Rough figures, taken from calculations and perturbed at random

Formula  Space group  Case  Functional  Remark  Result
GeO2  P42/mnm  S atom at an interstitial site with charge +2, rutile  approximate r2SCAN  -  energy barrier for diffusion (excluding formation) (along [1 1 0]) 2.46 eV
monoclinic ZrO2  -  Cl_O-N_O complex  approximate HSE06  the host may rearrange around Cl_O–N_O(+2)  +3/+2 level relative to the VBM 1.7 eV
alpha-quartz SiO2  P3221  vacant Si site beside a Sn_Si substitution  approximate HSE06  Sn_Si–v_Si(-4) may not be converged; Sn_Si–v_Si can rearrange into a lower defect; v_Si(-4) may not be converged  reaction energy gain for Sn_Si(0) + v_Si(-4) → Sn_Si–v_Si(-4) 2.19 eV
hexagonal GaN  -  nearest-neighbor pair of a F interstitial and substitutional C on the N sublattice  approximate HSE06  C_N–F_i can rearrange into a lower defect  0/-2 ionization level above the VBM 2.22 eV
wurtzite ZnO  -  mobile interstitial Ta carrying total charge +5  approximate HSE06  In r2SCAN a form with the displaced host atom further from the guest, or the host further rearranged, lies up to 0.8 eV below the lowest compact form  rate-limiting migration barrier (within the (0 0 1) plane) 1.09 eV
HfZrO4  -  interstitially diffusing N carrying total charge -3, ordered ferroelectric  approximate r2SCAN  -  activation energy for migration (along [1 0 0]) 1.45 eV
diamond  -  single H interstitial as a nearest neighbour of P substituting for C  approximate HSE06  -  binding energy (positive if they attract) (P_C(+1) + H_i(-1) → P_C–H_i(0)) 1.95 eV
silicon  -  complex of Pt at a Si site and a Zn atom occupying a Si site  approximate HSE06  -  0/-1 level, VBM-referenced 0.8 eV